Formula  Space group  Case  Theory  Remark  Result
interface between a-Ge0.6Si0.4O2 and InGaAs2  -  -  ML-r2SCAN with hybrid band edges  a learned potential made the glass; this method failed a lab check  conduction band offset (CBO, Ge0.6Si0.4O2 relative to InGaAs2) 2.70 eV
InGa2Sb3  Cc  Mg on Ga's site  ML-r2SCAN+rVV10 with HSE06 band edges  further charges may be stable  (0/1-) defect level above the top of the valence band 0.01 eV
junction between β-(Al0.75In0.25)2O3 and β-(In0.25Ga0.75)2O3 grown on β-Ga2O3(001)  -  -  an ML model of a dielectric-dependent hybrid+SOC  this method failed a lab check  E_c(β-In0.5Ga1.5O3) - E_c(β-Al1.5In0.5O3) -1.13 eV
Be4RaK2Si3As8  P43212  -  ML-DFT (r2SCAN)  -  ε(0) 13.8
Ni2ScO5  Cmcm  neutral O vacancy, O-rich  ML-DFT (r2SCAN)  -  E_f 0.95 eV
junction between SrZr0.25Ge0.75O3 and SrZrO3 grown on Ba0.5Ca0.5TiO3(001)  -  -  an ML model of a dielectric-dependent hybrid+SOC  this method failed a lab check  E_v(SrZr0.25Ge0.75O3) - E_v(SrZrO3) 0.39 eV
Nb6Ba10S2O23  Immm  -  ML-DFT (r2SCAN)  without LO-TO splitting  top zone-centre optical mode 852 1/cm
Sc6GaNiSe3S3  C2/m  neutral Ga vacancy, Ga-rich  ML-r2SCAN+rVV10  -  E_f 1.21 eV
junction between In0.25Ga0.75As0.75Sb0.25 and InGaAs (In fraction 0.375) grown on InP(001)  -  -  ML-HSE06+SOC  this method failed a lab check  E_v(In0.25Ga0.75As0.75Sb0.25) - E_v(In0.375Ga0.625As) 0.21 eV
junction between YScO3 and KTa0.75Nb0.25O3 grown on KTa0.75Nb0.25O3(001)  -  -  an ML model of a dielectric-dependent hybrid+SOC  this method failed a lab check  E_c(KTa0.75Nb0.25O3) - E_c(YScO3) -3.06 eV
lutetium scandium gallium fluoride LuSc2Ga3F18  R-3  (01-12) face  ML-r2SCAN+rVV10  -  ionization energy 9.89 eV
sodium thorium sulfide NaTh2S3  C2/m  -  ML-DFT (r2SCAN)  -  predicted band gap 0.00 eV
W(110)/calcium hexaboride-structured LaB6(111)  -  -  ML-r2SCAN+rVV10  this method failed a lab check  ideal work of separation (W_sep) 3.27 J m⁻²
TcTl2I4Cl2  C2/m  -  ML-r2SCAN+rVV10  -  effective mass of electrons 1.96 mₑ
thallium(I) oxide  Fm-3m  -  ML-DFT (r2SCAN)  -  average linear thermal expansion coefficient at room temperature 25.1 ppm/°C
β-Al0.5Ga1.5O3/β-Al1.25Ga0.75O3 on β-Al1.5In0.25Ga0.25O3(001)  -  -  an ML model of a dielectric-dependent hybrid+SOC  this method failed a lab check  E_c(β-Al1.25Ga0.75O3) - E_c(β-Al0.5Ga1.5O3) 0.76 eV
junction between NaTa0.25Nb0.75O3 and KNbO3 grown on PbZrO3(001)  -  -  an ML model of a dielectric-dependent hybrid+SOC  this method failed a lab check  E_v(NaTa0.25Nb0.75O3) - E_v(KNbO3) 0.04 eV
amorphous Cu82Al18 oxynitride with 20% N  -  -  ML-r2SCAN with HSE06's shift  a learned potential made the glass; this method failed a lab check  predicted Tauc bandgap E_g 2.97 eV
magnesium scandium hafnium nitride MgSc4Hf3N8  R-3m  -  ML-DFT (r2SCAN)  without LO-TO splitting  top zone-centre optical mode 627 1/cm
Ti16Ge4Ru15Pt5  P4/mmm  -  ML-DFT (r2SCAN)  -  plasma energy 2.51 eV
YLiSeS  Cc  -  ML-DFT (r2SCAN)  -  effective mass of electrons 0.55 mₑ
interface between a-Zr0.8Ba0.2S1.8 and 4H-SiC  -  -  ML-r2SCAN with hybrid band edges  a learned potential made the glass; this method failed a lab check  conduction band offset (CBO, Zr0.8Ba0.2S1.8 relative to 4H-SiC) 0.12 eV
TiAl(101)/B-type pentoxide-structured Nb2O5(100)  -  -  ML-r2SCAN+rVV10 with HSE06 band edges  -  electron injection barrier 0.33 eV
melt-quenched amorphous aluminum lutetium oxide (Lu/(Al+Lu) = 0.37)  -  -  ML-r2SCAN+rVV10  a learned potential made the glass  density (d) 5.74 g/cm³